Predictions of a model fitted to DFT for materials that may not exist

We ran ML-DFT (r2SCAN) on Zr2VRh (space group P4/mmm) and found that its interband contribution to ε2 at 1.5 eV is 29.
When TlNa3Cs2Ge3S4O6 (space group P21/c) is calculated with ML-r2SCAN shifted to the HSE06 gap, the real refractive index (589 nm) is 1.9.
We ran ML-r2SCAN+rVV10 on CP (space group P-3m1) (absolute temperature 300 K) and found that its median mean free path of heat-carrying phonons is 303 nm.
We ran ML-r2SCAN+U on Dy5Mo2O12 (space group Pmn21) and found that its maximum ωLO(Γ) is 786 1/cm.
We ran ML-DFT (r2SCAN) on Pt2Sn4ZnAlMg4 (space group F-43m) and found that its dip reflectance is 36 %.
We ran ML-DFT (r2SCAN) on MgPr2Ge2 (space group P4/mbm) and found that its interband contribution to ε2 at 1.25 eV is 16.
We ran ML-r2SCAN+rVV10 on MoP2(111) [Cmc21] deposited on AuSn(10-11) [P63/mmc] and found that its work function difference (MoP2 minus AuSn) is 0.2 eV.
We ran ML-DFT (r2SCAN) on Sn3AgZr4 (space group P4/mmm) and found that its C12 is 73 GPa.
When Sr2SbInS5 (space group Cmc21) is calculated with ML-r2SCAN+rVV10 and r2SCAN, the polaron binding energy Ep (holes) is 62 meV.
We ran ML-DFT (r2SCAN) on In4Ca3Si4 (space group Immm) and found that its optical dielectric constant (imaginary part, 633 nm) is 24.
When Ag3Cu4Co3CaBa3P5 (space group P4/mmm) is calculated with ML-DFT (r2SCAN), the density of states at the Fermi energy is 0.34 per eV per atom.
We ran ML-DFT (r2SCAN) on Lu3BO6 (space group R-3) and found that its optical reflectivity at photon energies below Eg is 0.10.